Surrogate-model predictions

Within ML-estimated r2SCAN+rVV10, the WC(10-11) (P-6m2)/Si(100) (Fd-3m) interface (remark: this method failed a lab check: work of separation) is found to have a work per unit area to separate the interface into two free surfaces of 3.53 J/m².
the V(110)–SiC(11−20) (4H structure) interface was studied in ML-estimated r2SCAN+rVV10 (remark: this method failed its lab check), where its reversible work per unit area to separate the interface into two free surfaces equals 4.71 J/m².
Within ML-estimated r2SCAN+rVV10, the Pd2Si(0001) (P-62m)/GaN(0001)A (P6_3mc) interface (remark: this method failed a lab check: work of separation) is found to have a work per unit area to separate the interface into two free surfaces of 2.88 J/m².
Within ML-estimated r2SCAN+rVV10, the W5Si3(100) (I4/mcm)/LiPd(0001) (P-6m2) interface is found to have a work per unit area to separate the interface into two free surfaces of 3.1 J/m².
the LaCuO2(01-12) (R-3m)/WS2(0001) (P6_3/mmc) interface was studied in ML-estimated r2SCAN+rVV10, where its work per unit area to separate the interface into two free surfaces equals 0.47 J/m².
Within ML-estimated r2SCAN+rVV10, Pm-3m TaIr3(100) on P4mm BaTiO3(100) (remark: this method failed a lab check: work of separation) is found to have a work per unit area to separate the interface into two free surfaces of 3.8 J/m².
the PtGeSe(010) (Pca2_1)/CsPbBr3(100) (Pm-3m) interface was studied in ML-estimated r2SCAN+rVV10, where its work per unit area to separate the interface into two free surfaces equals 0.42 J/m².
the CdTe(110) (F-43m)/CuAlSe2(110) (I-42d) interface was studied in ML-estimated r2SCAN+rVV10, where its work per unit area to separate the interface into two free surfaces equals 0.36 J/m².